Q: What does ML-DFT (r2SCAN) give for La2YPdNi2Sn3 (space group Amm2, No. 38)?
A: The maximum plasma frequency is 3.20 eV.

Task: estimate the ML-DFT (r2SCAN) result for SrPd2Zn3 (space group Cmcm, No. 63).
Answer: maximum plasma frequency 4.52 eV

Q: What does ML-DFT (r2SCAN) give for Y7Ho21Ag6Au2Se8 (space group Imm2, No. 44)?
A: The maximum plasma frequency is 2.55 eV.

Q: What does ML-DFT (r2SCAN) give for Ti3In2 (space group P4/m)?
A: The maximum plasma frequency is 1.86 eV.

Q: What does ML-DFT (r2SCAN) give for HfScAu4 (space group P4/mmm)?
A: The maximum plasma frequency is 4.15 eV.

Task: estimate the ML-r2SCAN+rVV10 result for Rb4PtS4 (space group I4/m, No. 87).
Answer: maximum plasma frequency 2.11 eV

Task: estimate the ML-DFT (r2SCAN) result for Y2Pd2Pt (space group P4/mbm, No. 127).
Answer: maximum plasma frequency 4.29 eV

Task: estimate the ML-r2SCAN+rVV10 result for PdSnSe4 (space group P-4c2, No. 116).
Answer: maximum plasma frequency 1.02 eV

Q: What does ML-DFT (r2SCAN) give for Ca10Ga9Ag3Sn6 (space group I-4m2, No. 119)?
A: The maximum plasma frequency is 3.20 eV.

Q: What does ML-DFT (r2SCAN) give for La4Ni3Au (space group Pmm2, No. 25)?
A: The maximum plasma frequency is 4.61 eV.

Q: What does ML-DFT (r2SCAN) give for ScCo3B2 (space group P6/mmm, No. 191)?
A: The maximum plasma frequency is 5.07 eV.

Q: What does ML-DFT (r2SCAN) give for La7ScAl6Ga (space group P-6)?
A: The maximum plasma frequency is 2.14 eV.

Q: What does ML-DFT (r2SCAN) give for Sc6NiAs4Pt3Rh2 (space group Amm2, No. 38)?
A: The maximum plasma frequency is 4.58 eV.

Q: What does ML-DFT (r2SCAN) give for BaMg11Pt (space group C2/m, No. 12)?
A: The maximum plasma frequency is 4.57 eV.

Task: estimate the ML-DFT (r2SCAN) result for Li6Pd2Si (space group R-3m, No. 166).
Answer: maximum plasma frequency 5.46 eV

Task: estimate the ML-DFT (r2SCAN) result for Y2CaZn6 (space group P6/mmm, No. 191).
Answer: maximum plasma frequency 5.63 eV

Q: What does ML-DFT (r2SCAN) give for FeIr2Pd (space group I-4m2, No. 119)?
A: The maximum plasma frequency is 4.63 eV.

Task: estimate the ML-DFT (r2SCAN) result for Lu2OsCrSi2C (space group Cm).
Answer: maximum plasma frequency 2.82 eV

Q: What does ML-DFT (r2SCAN) give for LaY4Al5 (space group P4/mmm, No. 123)?
A: The maximum plasma frequency is 3.53 eV.

Task: estimate the ML-DFT (r2SCAN) result for HfCu4Al8 (space group P63/mmc).
Answer: maximum plasma frequency 4.08 eV

Task: estimate the ML-DFT (r2SCAN) result for Hf2ZrSn (space group P4/mmm, No. 123).
Answer: maximum plasma frequency 4.08 eV

Task: estimate the ML-DFT (r2SCAN) result for Mg4Hg (space group I4/m, No. 87).
Answer: maximum plasma frequency 7.48 eV

Task: estimate the ML-DFT (r2SCAN) result for Ba2Zr8Sb (space group Amm2).
Answer: maximum plasma frequency 2.12 eV

Task: estimate the ML-DFT (r2SCAN) result for Sc8MgAu4 (space group C2/m).
Answer: maximum plasma frequency 2.14 eV

Q: What does ML-DFT (r2SCAN) give for TiTa4Mn (space group C2/m, No. 12)?
A: The maximum plasma frequency is 5.61 eV.

Q: What does ML-r2SCAN+rVV10 give for La5Sn2Bi2 (space group Cmce)?
A: The maximum plasma frequency is 1.59 eV.

Q: What does ML-DFT (r2SCAN) give for Ru5CoAl6 (space group Immm, No. 71)?
A: The maximum plasma frequency is 5.63 eV.

Task: estimate the ML-DFT (r2SCAN) result for Si3TiNi12 (space group P4/mmm, No. 123).
Answer: maximum plasma frequency 2.15 eV

Q: What does ML-DFT (r2SCAN) give for Fe5Co4Si (space group Cmmm, No. 65)?
A: The maximum plasma frequency is 5.31 eV.

Q: What does ML-DFT (r2SCAN) give for Mg2Ga18Pd5 (space group C2/m, No. 12)?
A: The maximum plasma frequency is 5.16 eV.

Q: What does ML-DFT (r2SCAN) give for Bi5Rh (space group I4/mcm, No. 140)?
A: The maximum plasma frequency is 3.97 eV.

Task: estimate the ML-DFT (r2SCAN) result for Se5Au4Ga (space group P-1).
Answer: maximum plasma frequency 3.62 eV